# Predictions of a model fitted to DFT for known or invented materials

[ML-r2SCAN+rVV10] tetragonal Ga₄SiSb₂Se in I-42m: r2SCAN-BTE orientationally averaged lattice thermal conductivity at 300 K in the isotopically pure limit = 10 W/(m·K)
[an ML model of a dielectric-dependent hybrid + spin-orbit coupling] LaAlₓY₁₋ₓO₃ (x = 0.75)/KNbO₃ heterostructure, pseudomorphic on SrTiO₃(001) (remark: this method failed a lab check): Ec(KNbO₃) - Ec(LaAl₀.₇₅Y₀.₂₅O₃) = -3.4 eV
[ML-HSE06 + spin-orbit coupling] InAs/Al0.6875Ga0.3125Sb on InP(001) (remark: this method failed a lab check): Ec(Al₀.₆₈₇₅Ga₀.₃₁₂₅Sb) - Ec(InAs) = 1.1 eV
[ML-r2SCAN+rVV10] tetragonal lithium cadmium yttrium telluride LiCd₂YTe₄ in I-42m, neutral V_{Te}, under tellurium-rich conditions: defect formation enthalpy ΔHf = 2.9 eV
[an ML model of a dielectric-dependent hybrid + spin-orbit coupling] Sr0.5Pb0.5SnO3/SrHfO3 on Sr0.5Pb0.5Sn0.25Ti0.75O3(001) (remark: this method failed a lab check): Ev(Sr₀.₅Pb₀.₅SnO₃) - Ev(SrHfO₃) = 1.0 eV
[ML-r2SCAN with HSE06 band edges] ZnO(10-10) covered by TiB (remark: this method failed a lab check): n-type Schottky barrier height = -0.2 eV
[ML-r2SCAN+rVV10] film of V(110) on BaO-ended BaSnO₃(001) (remark: this method failed a lab check): interfacial cleavage energy = 1.3 J/m^2
[ML-r2SCAN meta-GGA] Ba2InGe2 in P4/mbm, (311) surface: surface energy σ = 0.5 J/m^2
[an ML model of the study of adsorption in HSE06+D4 (starting from r2SCAN's structures)] rhombohedral strontium calcium tin germanide SrCa₃SnGe(10-10) surface in R-3m: HSE06-D4 Ead of S = -2.5 eV
[ML-r2SCAN+rVV10 with HSE06 band edges] Mo₂C(101)/MgO(100) interface, lattice match 2 (remark: this method failed a lab check): n-type Schottky barrier height = 2.9 eV
[ML-r2SCAN meta-GGA] orthorhombic yttrium aluminum telluride Y₃AlTe₆ in Cmc2₁, temperature: 300: r2SCAN-BTE orientationally averaged lattice thermal conductivity at 300 K in the isotopically pure limit = 1.5 W/(m·K)
[ML-r2SCAN+rVV10] SnO₂(101)/GeSb₂Te₄(0001), lattice match 2 (remark: this method failed a lab check): work of separation (WoS) = 0.4 J/m^2
[an ML model of a learned potential] a-Sr₀.₃₈Si₀.₃₄Ta₀.₂₈O₁.₂₂N₀.₃₆: mass per unit volume = 5.0 g/cm3
[ML-r2SCAN+rVV10 with HSE06 band edges] GaAs(110)/FeAs₂(010) junction: Ev(GaAs) - Ev(FeAs₂) = 0.4 eV
[ML-r2SCAN+rVV10 with HSE06 band edges] Al(111)/Ca₂AsI(0001) interface (remark: this method failed a lab check): n-type Schottky barrier height = 0.9 eV
[ML-r2SCAN+rVV10] monoclinic NiSn₂Cl₆·5H₂O in C2/c: mh* = 6 m₀
[ML-HSE06 hybrid DFT] FeOF in Pmn21: high-frequency dielectric constant ε∞ = 4.1
[ML-r2SCAN meta-GGA] a-Si₀.₆₂Al₀.₃₈O₀.₉₄N₀.₅₈ (remark: a learned potential made the glass): static relative permittivity = 7.3
[ML-r2SCAN+rVV10] HfSi₂(021)/V(110) (remark: this method failed a lab check): work of separation (WoS) = 4.2 J/m^2
[ML-r2SCAN+rVV10] BaLa2Se3 in P-3m1: formation enthalpy = -2.3 eV/atom
[ML-r2SCAN meta-GGA] orthorhombic silver tantalum molybdenum sulfide AgTaMo₂S₆ in Cmcm: εs = 13
[ML-r2SCAN+rVV10] monoclinic Al₄Si₃O₁₂ in C2/m: bulk modulus K = 207 GPa
[ML-r2SCAN meta-GGA] Ba3Nd3Cu3Ge9Te13S16 in P1: modulus of rigidity = 14 GPa
[ML-r2SCAN+rVV10 with HSE06 band edges] InBO₃(10-11)/SrTiO₃(100) junction: Ev(InBO₃) - Ev(SrTiO₃) = -0.8 eV
[ML-optB86b-vdW] V8Pd3PtS24 in P-3m1: predicted energy gap = 0.0 eV
[ML-r2SCAN+rVV10] a-TeO₂–TiO₂ (53 mol% TeO₂, 47 mol% TiO₂) (remark: a learned potential made the glass): Young's modulus = 63 GPa
[ML-DFT (PBEsol)] tetragonal titanium technetium germanide Ti₁₁TcGe₂₄ in I4/mcm: formation enthalpy = -0.4 eV/atom
[ML-HSE06 hybrid DFT] a-SiO₂–Ta₂O₅–SrO (55.2 mol% SiO₂, 14.9 mol% Ta₂O₅, 29.9 mol% SrO) (remark: a learned potential made the glass): predicted energy gap including band tails = 5.2 eV
[ML-r2SCAN meta-GGA] cubic cesium calcium fluoride CsCaF₃ in Pm-3m: modulus of rigidity = 31 GPa
[ML-r2SCAN meta-GGA] trigonal hafnium niobium tin carbide HfNbSnC in P-3m1: formation enthalpy = -0.7 eV/atom
[ML-r2SCAN with HSE06 band edges] ZnO(0001) covered by W₅Si₃ (remark: this method failed a lab check): n-type Schottky barrier height = -0.5 eV
[ML-r2SCAN+rVV10] rhombohedral rubidium uranium sulfide RbUS₂ in R-3m: bulk modulus K = 47 GPa